Estimated by a model fitted to DFT

Crystal  Symmetry  Case  Theory  Result
Si3N4  P63/m  +3 state of B in interstitial configuration, β-phase  ML-estimated r2SCAN  diffusion barrier 0.62 eV
La2O3  -  Re_La + V_La complex [-1], hexagonal  estimated r2SCAN  migration enthalpy 2.59 eV